These calculated values have been blurred a little, so none is exact.

For B diffusing interstitially in HfO2 (#29, polar orthorhombic, charge state -1), the migration barrier along [1 0 0] at the approximate r²SCAN level of theory is 1.25 eV.
If approximate PBE0 is used for an Y atom occupying an Al lattice site neighboring a Hf atom occupying an Al lattice site in alpha-Al2O3 (#167), the resulting pair binding energy for Hf_Al^{+1} + Y_Al^{0} → (Hf_Al–Y_Al)^{+1} (energy released on pairing) is 0.5 eV.
As for Zr diffusing interstitially in SnO2 (#136, rutile, charge state +4), the migration barrier along [0 0 1] with approximate r²SCAN comes out at about 1.09 eV.
Applied to Cl on S's site next to interstitial H in 2H-WS2 (P63/mmc), approximate r²SCAN gives the pair binding energy for Cl_S^{0} + H_i^{-1} → (Cl_S–H_i)^{-1} (energy released on pairing) as 0.76 eV.
Q: What is the approximate r²SCAN E_m (3D, upper bound) for Cl migration by the interstitial mechanism in GeO2 (P3121, α-quartz, charge -1)? A: 0.42 eV.
Applied to a vacant O site neighboring a Sr atom occupying a Zr lattice site in monoclinic ZrO2 (#14), approximate r²SCAN gives the lowest energy found at a separation of 3.61 Å relative to the nearest-neighbor pair (charge state 0) as about 0.82 eV.
